Estimated by a model fitted to DFT

We ran ML-estimated r2SCAN+rVV10 on Be(0001) on W2C(101) and found that its work of separation is 3.94 J/m². When Bi2O2S(110) on BiCuS2(001) is calculated with ML-estimated r2SCAN+rVV10, the work of separation is 0.53 J/m². We ran ML-estimated r2SCAN+rVV10 on TaB2(0001) on SnS(100) (remark: this method failed a lab check: work of separation) and found that its work of separation is 2.19 J/m². We ran ML-estimated r2SCAN+rVV10 on TaSi2(0001) on SrCl2(111) (remark: this method failed a lab check: work of separation) and found that its work of separation is 1.06 J/m². We ran ML-estimated r2SCAN+rVV10 on ScB12(111) on LuRh2(111) and found that its work of separation is 5.67 J/m². We ran ML-estimated r2SCAN+rVV10 on a Na(110)/MgGa2O4(001) stack (remark: this method failed a lab check: a work of adhesion's change between two substrates) and found that its work of separation is 0.61 J/m². We ran ML-estimated r2SCAN+rVV10 on SrZn2As2(0001) on PbS(111) and found that its work of separation is 0.64 J/m². When R-3 Ba2BiSbO6(01-12) on Fm-3m KF(100) is calculated with ML-estimated r2SCAN+rVV10, the work of separation is 0.49 J/m². When Co2AlSi2(11-20) on PdS(110) is calculated with ML-estimated r2SCAN+rVV10 (remark: this method failed a lab check: work of separation), the work of separation is 1.65 J/m². When LaMg2(100) on NbPd3(001) is calculated with ML-estimated r2SCAN+rVV10, the work of separation is 2.95 J/m². We ran ML-estimated r2SCAN+rVV10 on Zr2N2S(0001) on Na3Sb(10-10) and found that its work of separation is 0.46 J/m². We ran ML-estimated r2SCAN+rVV10 on tetragonal HfO2(100) on Li2Se(111) and found that its work of separation is 1.36 J/m². We ran ML-estimated r2SCAN+rVV10 on R-3m RbHoS2(0001) on P-62m CaAgP(10-10) and found that its work of separation is 1.08 J/m². When La2GeI2(0001) on LiBr(110) is calculated with ML-estimated r2SCAN+rVV10, the work of separation is 0.2 J/m². When P4/nmm ZrS(001) on P63/mcm Zr5Si3(10-10) is calculated with ML-estimated r2SCAN+rVV10, the work of separation is 2.24 J/m². When Mo(110) on Ti-ended Ti2GaC(0001) (211 MAX structure) is calculated with ML-estimated r2SCAN+rVV10 (remark: this method has passed no lab check, and failed one on pairs that react), the work of separation is 5 J/m². When rhombohedral LaAlO3(10-14) on K3OI(100) is calculated with ML-estimated r2SCAN+rVV10, the work of separation is 1.14 J/m². When Ca(110) on α-W(100) is calculated with ML-estimated r2SCAN+rVV10, the work of separation is 2.28 J/m². We ran ML-estimated r2SCAN+rVV10 on Zr5Si3(0001) on Cd(0001) and found that its work of separation is 2.3 J/m². We ran ML-estimated r2SCAN+rVV10 on hexagonal MoS2(0001) on BiOCl(001) and found that its work of separation is 0.23 J/m². We ran ML-estimated r2SCAN+rVV10 on Pm-3m YMg(100) on Fm-3m ZrC(100) and found that its work of separation is 2.16 J/m². When NbSi2(0001) on MgO2H2(0001) is calculated with ML-estimated r2SCAN+rVV10 (remark: this method failed a lab check: work of separation), the work of separation is 0.51 J/m². We ran ML-estimated r2SCAN+rVV10 on Pm-3m TmTl(110) on Immm V3B4(001) and found that its work of separation is 3.15 J/m². We ran ML-estimated r2SCAN+rVV10 on Sr4As2O(001) on Ba2ZrO4(001) and found that its work of separation is 0.66 J/m².